Estimated by a model fitted to DFT

Compound; Functional; Remark; W_sep [J m-2]
Mg(0001) on ZnO(10−10) (wurtzite structure); surrogate r2SCAN+rVV10; this method failed a lab check: a work of adhesion's change between two substrates; 1.4
cubic Pd (111)/cubic Cu (110) junction; surrogate r2SCAN+rVV10; -; 3.5
P21/m PbTi3O7(100) on Fm-3m Rb2S(110); surrogate r2SCAN+rVV10; -; 1
I4/mcm Ta2B(101) on P63/mmc Ti(0001); surrogate r2SCAN+rVV10; -; 4.8
orthorhombic ZrGe2 (010)/orthorhombic YSi (010) junction; surrogate r2SCAN+rVV10; -; 2.5
P42/mnm TaO2(101) on Pnnm FeP2(001); surrogate r2SCAN+rVV10; this method failed a lab check: work of separation; 2.8
tetragonal MnIr (112)/orthorhombic YSi (010) junction; surrogate r2SCAN+rVV10; -; 3.4
cubic PrMg2 (110)/cubic ThP (100) junction; surrogate r2SCAN+rVV10; -; 1.6